# Approximate values from a learned model for known or invented materials

ML-r2SCAN with hybrid band edges run on a-Al0.5Si0.5O1.07N0.46–GaN interface (remark: a learned potential made the glass; this method failed a lab check) finished: conduction band offset (barrier for electrons) = 2.92 eV
ML-HSE06 hybrid DFT run on triclinic MnSiO4 [P-1] finished: electronic contribution to the dielectric constant = 4.65
ML-r2SCAN with hybrid band edges run on amorphous Al0.9Ta0.1O1.6 on Si3Ge (remark: a learned potential made the glass; this method failed a lab check) finished: conduction band offset (barrier for electrons) = 1.87 eV
ML-HSE06 hybrid DFT run on rhombohedral BaMg2(AsO4)2 [R-3m] finished: electronic contribution to the dielectric constant = 2.94
ML-r2SCAN meta-GGA run on C9H13FN6O3 [P-1] finished: electronic contribution to the dielectric constant = 2.72
ML-r2SCAN meta-GGA run on glassy In2O3/SnO2-doped ZnO (9.9 mol% In2O3 and 7.7 mol% SnO2) (remark: a learned potential made the glass) finished: ε(0) = 13.6
ML-HSE06 hybrid DFT run on trigonal CsYMgI6 [P312] finished: estimated bandgap energy = 4.22 eV
ML-r2SCAN meta-GGA run on tetragonal Ac5GaTe4 [I4/m] finished: ħω_p = 2.95 eV